compound; space group; theory; result
BaPdPtSn₂; P4/nmm, tetragonal; ML-r²SCAN; average volume per atom 24.3 Å³ per atom
Th₂Sc₂Ga; Immm, orthorhombic; ML-r²SCAN; largest intraband plasma frequency 3.96 eV